Approximate values from a learned model for real and hypothetical materials (not simulated directly)

ML-r2SCAN+rVV10 run on bilayer of LuOCl (remark: this method failed a lab check) finished: work of adhesion (Wad) = 0.295 J/m²
ML-r2SCAN+rVV10 run on bilayer of TaOsTe4 (remark: this method failed a lab check) finished: work of adhesion (Wad) = 0.364 J/m²